| Crystal | Symmetry | Method | Plasma frequency ωp [eV] |
|---|---|---|---|
| Ni5Pt2Al4 | P-1, No. 2 | ML-DFT (r2SCAN) | 3.86 |
| LuNi2B2 | C2/c | ML-DFT (r2SCAN) | 3.50 |
| PdInSn3 | Amm2, No. 38 | ML-DFT (r2SCAN) | 5.42 |
| Cd5Ag6Au5 | Pmm2 | ML-DFT (r2SCAN) | 7.30 |
| Pr8Sb3Te4Se | R-3m, No. 166 | ML-r2SCAN+rVV10 | 3.63 |
| Ru2ZnSi | Cmcm, No. 63 | ML-DFT (r2SCAN) | 4.81 |
| ZrRh5Co4 | P4/mmm, No. 123 | ML-DFT (r2SCAN) | 4.46 |
| Ti6CoTe2 | P-62m, No. 189 | ML-DFT (r2SCAN) | 2.70 |
| BaAu2BiSb | P21/m | ML-r2SCAN+rVV10 | 3.81 |
| V3IrS3 | I422, No. 97 | ML-DFT (r2SCAN) | 1.38 |
| SrZnIn9Ag8 | C2/m, No. 12 | ML-DFT (r2SCAN) | 5.22 |
| Ag7Zn5 | C2/m | ML-DFT (r2SCAN) | 7.65 |
| Pd6SnBi | P4/mmm, No. 123 | ML-DFT (r2SCAN) | 3.49 |
| Zr7Ni2Ge17Pd7 | Pmma, No. 51 | ML-DFT (r2SCAN) | 2.74 |
| Sr4IrIn2 | C2/m, No. 12 | ML-DFT (r2SCAN) | 2.48 |
| Mg3Ga14CuAg6 | C2, No. 5 | ML-DFT (r2SCAN) | 4.90 |